Al2IrRuMg2 (Cm) was studied in ML-r2SCAN, where its modulus of rigidity equals 63 GPa.
MoMnLiO4F (P-1) was studied in ML-r2SCAN, where its modulus of rigidity equals 23.7 GPa.